The following values are all machine-learning estimates of the named functional's results, rather than calculations or measurements. Some random noise has been added.

ML-estimated r2SCAN+rVV10 puts the relaxed work of separation (impurity left on the energetically preferred surface) for a layer of Cu(001) on a substrate of CrB-type TaB(111) with Si at an areal density of 11.7 nm^-2 sandwiched between them (remark: this method has passed no lab check, and failed one on pairs that react) at about 3.0 J/m2.
Applied to one In atom in place of a host Ge atom with the Li_Si substitutional defect as its nearest neighbour in SiGe, ordered as zinc blende (the real alloy is random), ML-estimated HSE06 gives the binding energy (neutral pair relative to its separate neutral parts, positive if bound) as 0.9 eV.
When an interface holding 6.0 atoms/nm² of Cr between Co(0001) and Sr-ended orthorhombic perovskite-type SrHfO3(101) (remark: this method failed a lab check: a work of adhesion's change between two substrates) is treated with ML-estimated r2SCAN+rVV10, the work of separation is 2.3 J/m2.
When the first-neighbour pair formed by substitutional Cl on the Te site and S at a site normally held by Te in ZnTe is treated with ML-estimated HSE06, the neutral-pair binding energy (positive when the pair is more stable than its separate neutral parts) is 0.7 eV.
Method: ML-estimated HSE06; property: pair binding energy (neutral charge states, negative if unbound); structure: the Y-on-Ge substitution immediately neighbouring an interstitial F atom in Ge; value: 1.87 eV.
If you need the pair dissociation energy (energy needed to split the neutral pair into isolated neutral defects) for Ag at a site normally held by Ge and a vacant Ge site on neighbouring sites in quartz-type GeO2, ML-estimated HSE06 gives about 3.5 eV.
Note on Na at an interstitial site adjacent to the F-on-O substitution in TiO2 (I41/amd): complex binding energy (sum of the two neutral formation energies minus that of the neutral pair) with ML-estimated HSE06 is 0.36 eV.
The ML-estimated r2SCAN+rVV10 number for the work of separation of Re(0001) on HfO2(101) (tetragonal zirconia structure) with 13.4 atoms of H per square nanometre trapped beneath the film (remark: this method failed a lab check: a work of adhesion's change between two substrates) is about 0.4 J/m2.
At the ML-estimated r2SCAN+rVV10 level, the film-substrate work of separation (including relaxation, with the impurity remaining on the surface where it is more stable) for the Nb(110)/CrB-type NbB(111) stack with 0.62 ML of S between the layers (remark: this method has passed no lab check, and failed one on pairs that react) is 1.81 J/m2.
The ML-estimated HSE06 value of the attachment energy (one extra neutral interstitial joining a neutral cluster, positive if bound) for interstitial Zr added to a monovacancy with four Ge substituted in its first shell in silicon is about 2.9 eV.
The ML-estimated r2SCAN functional places the segregation energy per atom (most stable interface position minus a position inside the semiconductor) for an interstitial Mn atom at the junction of Pt2Sn3 and Si(111) (remark: an idealized interface) at -1.86 eV.
